Output of a DFT surrogate for real and hypothetical materials (not first-principles results):

amorphous Mg56Ti44 oxide by ML-r²SCAN with HSE06's shift (remark: a learned potential made the glass; this method failed a lab check) → predicted Tauc gap 4.37 eV
a-SnO2–La2O3–HfO2 (66.3 mol% SnO2, 22.7 mol% La2O3, 11 mol% HfO2) by ML-r²SCAN with HSE06's shift (remark: a learned potential made the glass; this method failed a lab check) → predicted Tauc gap 3.60 eV
a-La2O3–HfO2–Bi2O3–PbO (35.3 mol% La2O3, 40.3 mol% HfO2, 8.6 mol% Bi2O3, 15.8 mol% PbO) by ML-r²SCAN with HSE06's shift (remark: a learned potential made the glass; this method failed a lab check) → predicted Tauc gap 3.58 eV
a-SiO2–MgO–Al2O3 (89.1 mol% SiO2, 7.3 mol% MgO, 3.6 mol% Al2O3) by ML-r²SCAN with HSE06's shift (remark: a learned potential made the glass; this method failed a lab check) → predicted Tauc gap 7.18 eV
amorphous B76P24 oxynitride with 32% N by ML-r²SCAN with HSE06's shift (remark: a learned potential made the glass; this method failed a lab check) → predicted Tauc gap 5.43 eV
a-In2O3–SnO2–WO3 (38.9 mol% In2O3, 38.9 mol% SnO2, 22.2 mol% WO3) by ML-r²SCAN with HSE06's shift (remark: a learned potential made the glass; this method failed a lab check) → predicted Tauc gap 3.09 eV
amorphous Zr32Sr29Ti22Si17 oxide by ML-r²SCAN with HSE06's shift (remark: a learned potential made the glass; this method failed a lab check) → predicted Tauc gap 4.67 eV
a-Lu2O3–SrO (41.8 mol% Lu2O3, 58.2 mol% SrO) by ML-r²SCAN with HSE06's shift (remark: a learned potential made the glass; this method failed a lab check) → predicted Tauc gap 4.44 eV
a-Zn23Sb59Te18 (at.%) by ML-r²SCAN with HSE06's shift (remark: a learned potential made the glass; this method failed a lab check) → predicted Tauc gap 0.36 eV
a-P9Te5S86 (at.%) by ML-r²SCAN with HSE06's shift (remark: a learned potential made the glass; this method failed a lab check) → predicted Tauc gap 2.09 eV
a-SnO2-In2O3-Ga2O3 (molar ratio 88.9:6.1:5) by ML-r²SCAN with HSE06's shift (remark: a learned potential made the glass; this method failed a lab check) → predicted Tauc gap 2.21 eV
a-TiO2–HfO2–Ga2O3–La2O3 (58.5 mol% TiO2, 24.6 mol% HfO2, 9.9 mol% Ga2O3, 7 mol% La2O3) by ML-r²SCAN with HSE06's shift (remark: a learned potential made the glass; this method failed a lab check) → predicted Tauc gap 4.27 eV
a-SiO2–ZrO2–Al2O3 (69.9 mol% SiO2, 22.6 mol% ZrO2, 7.5 mol% Al2O3) by ML-r²SCAN with HSE06's shift (remark: a learned potential made the glass; this method failed a lab check) → predicted Tauc gap 5.87 eV
a-TiO2–Nb2O5–PbO (65.9 mol% TiO2, 11.7 mol% Nb2O5, 22.3 mol% PbO) by ML-r²SCAN with HSE06's shift (remark: a learned potential made the glass; this method failed a lab check) → predicted Tauc gap 3.80 eV
a-Ta2O5–Y2O3–ZrO2 (28.5 mol% Ta2O5, 25.4 mol% Y2O3, 46.2 mol% ZrO2) by ML-r²SCAN with HSE06's shift (remark: a learned potential made the glass; this method failed a lab check) → predicted Tauc gap 4.95 eV
a-Zn22Te45Se23S10 (at.%) by ML-r²SCAN with HSE06's shift (remark: a learned potential made the glass; this method failed a lab check) → predicted Tauc gap 0.82 eV
amorphous La40Ti36Ba24 oxide by ML-r²SCAN with HSE06's shift (remark: a learned potential made the glass; this method failed a lab check) → predicted Tauc gap 4.74 eV
amorphous B81Mg13Zr6 oxide by ML-r²SCAN with HSE06's shift (remark: a learned potential made the glass; this method failed a lab check) → predicted Tauc gap 6.25 eV
a-Hf0.66Lu0.34O1.42N0.27 by ML-r²SCAN with HSE06's shift (remark: a learned potential made the glass; this method failed a lab check) → predicted Tauc gap 4.07 eV
a-Sb67S33 (at.%) by ML-r²SCAN with HSE06's shift (remark: a learned potential made the glass; this method failed a lab check) → predicted Tauc gap 0.45 eV
amorphous As11S89 by ML-r²SCAN with HSE06's shift (remark: a learned potential made the glass; this method failed a lab check) → predicted Tauc gap 2.39 eV
a-Nb2O5–Ta2O5–Al2O3 (54 mol% Nb2O5, 31 mol% Ta2O5, 15 mol% Al2O3) by ML-r²SCAN with HSE06's shift (remark: a learned potential made the glass; this method failed a lab check) → predicted Tauc gap 4.32 eV
amorphous Sn46Si24As17Hf13 oxide by ML-r²SCAN with HSE06's shift (remark: a learned potential made the glass; this method failed a lab check) → predicted Tauc gap 3.54 eV
a-TeO2–La2O3–ZrO2 (65.9 mol% TeO2, 22 mol% La2O3, 12.2 mol% ZrO2) by ML-r²SCAN with HSE06's shift (remark: a learned potential made the glass; this method failed a lab check) → predicted Tauc gap 3.82 eV
amorphous Ge15Te47Se38 by ML-r²SCAN with HSE06's shift (remark: a learned potential made the glass; this method failed a lab check) → predicted Tauc gap 0.89 eV
a-Sb8Te26Se66 (at.%) by ML-r²SCAN with HSE06's shift (remark: a learned potential made the glass; this method failed a lab check) → predicted Tauc gap 0.88 eV
a-Mg7Si37Te56 (at.%) by ML-r²SCAN with HSE06's shift (remark: a learned potential made the glass; this method failed a lab check) → predicted Tauc gap 1.31 eV
a-B0.42Al0.4Si0.18O0.67N0.62 by ML-r²SCAN with HSE06's shift (remark: a learned potential made the glass; this method failed a lab check) → predicted Tauc gap 4.99 eV
a-Ti0.79Si0.11P0.1O0.86N0.79 by ML-r²SCAN with HSE06's shift (remark: a learned potential made the glass; this method failed a lab check) → predicted Tauc gap 3.05 eV
amorphous Si69P27Co4 oxide by ML-r²SCAN with HSE06's shift (remark: a learned potential made the glass; this method failed a lab check) → predicted Tauc gap 5.89 eV
a-Si0.71La0.29O0.76N0.73 by ML-r²SCAN with HSE06's shift (remark: a learned potential made the glass; this method failed a lab check) → predicted Tauc gap 4.49 eV
a-SiO2–B2O3 (89.5 mol% SiO2, 10.5 mol% B2O3) by ML-r²SCAN with HSE06's shift (remark: a learned potential made the glass; this method failed a lab check) → predicted Tauc gap 8.22 eV